Output of a DFT surrogate.

At the ML-HSE06 level, Mg4Si3Hg2O12 [R-3] shows a predicted band gap of 3.4 eV. At the ML-HSE06 level, C40H24AuN6O6 [P-1] shows a predicted band gap of 1.9 eV.